Estimated by a model fitted to DFT

Task: estimate the ML-estimated HSE06 result for a Ti_Hf substitution next to an extra, interstitial H atom in monoclinic HfO2 (remark: shallow levels aren't counted).
Answer: distance of the +1/0 level below the conduction band 2.33 eV

Q: What does ML-estimated HSE06 give for one Si atom in place of a host C atom adjacent to Sn substituting for C in 4H-SiC?
A: The binding energy of the complex formed via Si_C(0) + Sn_C(+1) → Si_C–Sn_C(+1) is 0.38 eV.

Task: estimate the surrogate HSE06 result for a nitrogen atom at an interstitial site beside a fluorine interstitial in diamond cubic Si [Fd-3m].
Answer: binding energy for F_i(+1) + N_i(-1) → F_i–N_i(0) 2.15 eV

Q: What does surrogate HSE06 give for one Ge atom in place of a host Al atom in the first coordination shell of F at an interstitial site in α-Al2O3?
A: The neutral-state association energy is 4.66 eV.

Q: What does surrogate HSE06 give for Te on O's site next to a vacancy of O in monoclinic ZrO2 (remark: shallow levels aren't counted)?
A: The location of ε(+1/0) above the valence band edge is 4.26 eV.

Task: estimate the estimated HSE06 result for Si in place of one N atom paired with a V_Ga vacancy in wurtzite GaN (remark: shallow levels aren't counted).
Answer: location of ε(+5/+4) above the valence band edge 0.03 eV